Properties predicted by machine learning:

Task: estimate the ML-HSE06 result for the (102) facet of ZnMgAsF (P4/nmm, no. 129) (from the bulk band edges).
Answer: ionization potential 4.49 eV

Q: What does ML-r2SCAN give for the (110) facet of KCsZnP₂O₇ (Pmc2₁, no. 26) (from the bulk band edges)?
A: The ionization potential is 6.23 eV.

Q: What does ML-r2SCAN+U give for the (110) surface of Na15TaV9IrF48 (P-1) (from the bulk band edges)?
A: The ionization potential is 4.86 eV.

Q: What does ML-HSE06 give for the (100) facet of Mg₄TeSe₂S (P4̄m2, no. 115) (from the bulk band edges)?
A: The ionization potential is 6.13 eV.

Q: What does ML-r2SCAN give for the (05-54) surface of Sr3YMoO6 (R-3c) (from the bulk band edges)?
A: The ionization potential is 2.99 eV.

Task: estimate the ML-HSE06 result for the (010) facet of HgMnF₅ (C2/c, no. 15) (from the bulk band edges).
Answer: ionization potential 8.61 eV

Q: What does ML-r2SCAN give for the (001) facet of alamosite (lead metasilicate) (from the bulk band edges)?
A: The ionization potential is 6.06 eV.

Q: What does ML-r2SCAN give for the (021) facet of BaAs₂O₆ (C2/c, no. 15) (from the bulk band edges)?
A: The ionization potential is 7.51 eV.

Task: estimate the ML-r2SCAN+rVV10 result for the (213) surface of HgCdZn2Se4 (I-42m) (from the bulk band edges).
Answer: ionization potential 5.79 eV

Q: What does ML-r2SCAN give for the (101̄1) facet of RaNiO₃ (R3̄m, no. 166) (from the bulk band edges)?
A: The ionization potential is 4.10 eV.

Q: What does ML-r2SCAN give for the (101̄7) facet of La₂Mg₉B₇N₁₅ (R3̄m, no. 166) (from the bulk band edges)?
A: The ionization potential is 4.05 eV.

Task: estimate the ML-HSE06 result for the (010) facet of K₉NbAl₂Zn₂O₁₂ (Pmn2₁, no. 31) (from the bulk band edges).
Answer: ionization potential 3.56 eV